Estimated by a model fitted to DFT

| Crystal | Space group | Case | Theory | Migration barrier [eV] |
|---|---|---|---|---|
| α-quartz GeO2 | - | interstitial Lu (Lu(i)) diffusion, 3+ charge state | ML-estimated hybrid DFT (HSE06) | 0.69 |
| Al2O3 | C2/m | I migration by the vacancy mechanism, θ-phase, on O's site, paired with a vacancy of O, charge +1 | ML-predicted DFT (r2SCAN) | 4.09 |
| α-quartz SiO2 | - | vacancy-mediated Br diffusion on the O sublattice, 1+ charge state | ML-estimated DFT (r2SCAN) | 4.73 |
| orthorhombic Si2N2O | - | interstitial C (C(i)) diffusion, 2+ charge state | estimated DFT (r2SCAN) | 1.43 |
| BeO | P63mc | vanadium migration by the interstitial mechanism, wurtzite, charge +1 | ML-predicted hybrid DFT (HSE06) | 1.32 |
| fluorite-type CaF2 | - | interstitial Pd (Pd(i)) diffusion, 1+ charge state | ML-DFT (r2SCAN) | 1.68 |